Approximate values: calculated results with some random noise added.

Property: energy of partitioning from In$_{0.5}$Ga$_{0.5}$P into In$_{0.5}$Al$_{0.5}$P; system: Sn substituting for Al, Ga or In at the In$_{0.5}$Al$_{0.5}$P/In$_{0.5}$Ga$_{0.5}$P(001) interface (sheet concentration of 1.55×10¹⁴ atoms/cm²); approximate r²SCAN value: 0.0 eV.
The table lists the approximate r2SCAN+rVV10 with HSE06 band edges valence-band offset (SrO minus Cu$_3$TaSe$_4$) for the cubic SrO (100)/cubic Cu$_3$TaSe$_4$ (100) interface as -0.19 eV.
If approximate HSE06 is used for the zirconium-sulfur pair (Zr$_\text{Ga}$–S$_\text{O}$) in monoclinic gallium oxide, the resulting metastable trap level E$_t$ − E$_v$ (2+/1+) is about 1.06 eV.
When the fluorine-magnesium pair (F$_\text{i}$–Mg$_\text{Zn}$) in IGZO (InGaZnO$_4$) (P2/m, no. 10, ordered alloy) (remark: Mg_Zn–F_i can rearrange into a lower defect) is treated with approximate PBE0, the trap level E$_t$ − E$_v$ (0/1-) is 1.40 eV.
Density functional theory with approximate HSE06 puts the segregation energy from bulk Si$_{0.5}$Ge$_{0.5}$ for substitutional Be on Ge or Si sites at the Si$_{0.5}$Ge$_{0.5}$/Si(110) interface (sheet concentration of 1.19×10¹⁴ atoms/cm²) (remark: the alloy is an ordered stand-in) at about 0.03 eV.
Approximate r²SCAN puts the three-dimensional diffusion barrier (upper limit) for diffusion of silicon-site gallium via silicon vacancies in silicon carbide (SiC) (P6$_3$mc, no. 186, 4H, q = -2, unpaired electrons: 3) (remark: The lowest form has the vacancy as far from the guest as the definition allows, so they may repel, and be kept together only by the definition; At the lowest form or the saddle a carrier is only weakly bound, and spreads over much of the supercell; If the spin changes on the way, to 1 unpaired electrons, the barrier in r2SCAN could be as low as 3.64 eV; If the spin changes on the way, to 1 unpaired electrons, the barrier in HSE06 could be as low as 3.52 eV) at about 4.89 eV.
Approximate HSE06 + SOC predicts the valence-band offset (Ge minus Hg$_{0.25}$Zn$_{0.5}$Cd$_{0.25}$S) for the Ge/Hg$_{0.25}$Zn$_{0.5}$Cd$_{0.25}$S heterojunction, pseudomorphic on Ge(110) to be 1.70 eV.
Applied to calcium hopping between interstitial positions in tungsten disulfide (WS$_2$) (P6$_3$/mmc, no. 194, bulk 2H, q = +2) (remark: r2SCAN's barrier changed by -0.29 eV from the smaller supercell to the larger, so it may not be converged in the cell's size), approximate r²SCAN gives the (0 0 1) in-plane migration barrier as 1.98 eV.
For Ni3Hf on amorphous SiO2 (remark: a learned potential made the glass), approximate r²SCAN gives the unrelaxed work of adhesion as about 1.40 J/m².
Note on Ge migration by the vacancy mechanism in NiSi2 (Fm-3m, fluorite-type, on Si's site, paired with a vacancy of Si): ΔE$_m$ for 3D migration with approximate r²SCAN is about 1.3 eV.
Evaluating the valence-band offset (Si$_{0.9375}$Sn$_{0.0625}$ minus Si$_{0.6875}$Ge$_{0.3125}$) for the Si$_{0.9375}$Sn$_{0.0625}$/Si$_{0.6875}$Ge$_{0.3125}$ heterojunction, pseudomorphic on Si(110) with approximate HSE06 + SOC gives -0.10 eV.
If approximate r2SCAN (Ansatz, on a learned potential's structure, mesh ang: 24) is used for a Σ13(134) boundary in iridium with carbon occupying interstice 3 and with fluorine and oxygen replacing the host atoms at the loose and tight sites respectively, the resulting average segregation energy per defect is about -1.33 eV.
For diffusion of molybdenum-site nickel via molybdenum vacancies in molybdenum (Mo), we find the approximate r²SCAN impurity-vacancy binding energy (positive for attraction) to be 0.26 eV.
Method: approximate r2SCAN+rVV10 with HSE06 band edges; property: valence-band offset (HfS$_2$ minus WSeS); structure: the 2D heterostructure WSeS/HfS$_2$ (remark: this method failed a lab check: barrier for holes); value: -1.5 eV.
For Bi replacing N at the interface between AlN and the GaN(0001) substrate (sheet concentration of 2.85×10¹⁴ atoms/cm²), the segregation energy from bulk GaN expected from approximate HSE06 is about 0.00 eV.
